Surrogate-model predictions

wurtzite GaN (P63mc), Y on the Ga site beside Al at a Ga site by estimated HSE06 -> neutral binding energy 0.03 eV
zinc-blende GaP (F-43m), nearest-neighbor pair of a H atom at an interstitial site and a Se_P substitution by surrogate HSE06 -> reaction energy gain for Se_P(+1) + H_i(-1) → Se_P–H_i(0) 0.8 eV
tetragonal SrTiO3, complex of a Cd_Sr substitution and an iron atom occupying a titanium site by ML-predicted HSE06 -> energy gain upon Cd_Sr(0) + Fe_Ti(-2) → Cd_Sr–Fe_Ti(-2) -0.01 eV
β-Ga2O3, nearest-neighbor pair of lithium at a gallium site and arsenic replacing a gallium atom by estimated HSE06 -> binding energy associated with As_Ga(+2) + Li_Ga(-1) → As_Ga–Li_Ga(+1) 1.3 eV
rhombohedral LaAlO3, Ag on Al's site next to interstitial Ni by estimated HSE06 -> binding energy for Ag_Al(-1) + Ni_i(+2) → Ag_Al–Ni_i(+1) 1.22 eV
litharge-type SnO, 1NN complex of Na at a site normally held by Sn with the In_Sn substitutional defect by ML-predicted HSE06 -> binding energy when E_F lies at mid-gap -0.25 eV
diamond-cubic Ge (Fd-3m), Zn_Ge substitution beside K in place of one Ge atom by ML-estimated HSE06 -> Fermi-level-dependent binding energy at mid-gap 1.12 eV
zinc-blende GaAs, single O atom replacing As as a nearest neighbour of the Y-on-Ga substitution by ML-predicted HSE06 -> binding energy of the neutral pair 1.06 eV
β-Si3N4, magnesium on the silicon site paired with a Na_Si substitution by ML-HSE06 -> charge-neutral pair binding energy 1.97 eV
crystalline InGaZnO4, with Ga and Zn ordered in rows, Y at a site normally held by Zn next to a single Mn atom replacing Ga by ML-HSE06 -> neutral-state association energy 0.14 eV
wurtzite AlN (P63mc), Zr on Al's site next to interstitial Na by estimated HSE06 -> binding energy in the neutral charge state 1.52 eV
monoclinic ZrO2 (P21/c), nearest-neighbour pair of Y on the Zr sublattice and one B atom in place of a host Zr atom by ML-predicted HSE06 -> binding energy with pair and constituents neutral 1.56 eV
4H-SiC, Be on Si's site next to interstitial Cr by surrogate HSE06 -> association energy for Be_Si(-2) + Cr_i(+1) → Be_Si–Cr_i(-1) 2.17 eV
zinc-blende ZnS (F-43m), complex of a single Fe interstitial and the Zr_Zn substitutional defect at nearest-neighbour separation by surrogate HSE06 -> fixed-charge binding energy (q = +4) -1.54 eV
sapphire (Al2O3), Be at an interstitial site and Ba occupying one Al site side by side by ML-estimated HSE06 -> pair binding energy (Ba_Al(0) + Be_i(+2) → Ba_Al–Be_i(+2)) 0.67 eV
Si2N2O (Cmc21), Sc replacing a Si atom beside Al at a Si site by estimated HSE06 -> binding energy (positive if they attract) (Fermi level at the conduction band's bottom) -0.82 eV
HfZrO4 (Pc), substitutional Ta on the Hf site paired with the C_Hf substitutional defect at nearest-neighbour distance, an ordered alloy by surrogate HSE06 -> complex binding energy for total charge +2 0.36 eV
HfO2 (Pca21), nearest-neighbor pair of Na substituting for Hf and Lu at a Hf site by estimated HSE06 -> fixed-charge binding energy for Lu_Hf(-1) + Na_Hf(-1) → Lu_Hf–Na_Hf(-2) 0.12 eV
cubic diamond (C), nearest-neighbour pair of Sn at a site normally held by C and one Ti atom in place of a host C atom by ML-HSE06 -> binding energy, neutral complex from neutral partners -1.03 eV
quartz-type GeO2, La at a site normally held by Ge and the Si-on-Ge substitution side by side by ML-predicted HSE06 -> pair binding energy for a Fermi level at mid-gap 0.25 eV
wurtzite ZnO, As atom occupying an O site next to Ta replacing a Zn atom by ML-estimated HSE06 -> complex binding energy, As_O(-1) + Ta_Zn(+2) → As_O–Ta_Zn(+1) 1.57 eV
molybdenite (MoS2) (P63/mmc), Mg on the Mo sublattice adjacent to an extra Li atom between lattice sites by ML-predicted HSE06 -> pair binding energy (Mg_Mo(-2) + Li_i(+1) → Mg_Mo–Li_i(-1)) 1.03 eV
zinc-blende AlAs, C_i interstitial paired with a Co_i interstitial by ML-predicted HSE06 -> association energy for C_i(0) + Co_i(+1) → C_i–Co_i(+1) 0.64 eV
zinc-blende ZnSe, Cl substituting for Se paired with Hf on the Zn sublattice at nearest-neighbour distance by surrogate HSE06 -> charge-neutral pair binding energy 0.42 eV
2H-WSe2 (P63/mmc), first-neighbour pair formed by a single Sn atom replacing W and Cd occupying one W site by ML-estimated HSE06 -> neutral complex dissociation energy 0.34 eV
bixbyite In2O3, K_i defect adjacent to the O interstitial by estimated HSE06 -> binding energy (attraction positive) for K_i(+1) + O_i(+1) → K_i–O_i(+2) -0.17 eV
HfSiO4 (I41/amd), Sb at a site normally held by Si with interstitial F as its nearest neighbour by surrogate HSE06 -> reaction energy gain for Sb_Si(-1) + F_i(-1) → Sb_Si–F_i(-2) 0.28 eV
anatase TiO2 (I41/amd), 1NN complex of Sb at a site normally held by Ti with a vacant Ti site by ML-predicted HSE06 -> binding energy (positive if they attract) (Sb_Ti(+1) + v_Ti(-4) → Sb_Ti–v_Ti(-3)) 0.57 eV
zinc-blende GaSb, 1NN complex of As occupying one Sb site with interstitial Fe by ML-predicted HSE06 -> binding energy when E_F lies at mid-gap 0.09 eV
cubic BN, 1NN complex of an interstitial Li atom with the Ge_B substitutional defect by ML-estimated HSE06 -> binding energy for E_F pinned at mid-gap -0.58 eV
rutile SnO2, Y replacing a Sn atom beside C at a Sn site by ML-estimated HSE06 -> binding energy for C_Sn(+1) + Y_Sn(0) → C_Sn–Y_Sn(+1) 1.48 eV
cuprite Cu2O, Cl on O's site next to interstitial N by ML-HSE06 -> reaction energy gain for Cl_O(+1) + N_i(0) → Cl_O–N_i(+1) -0.06 eV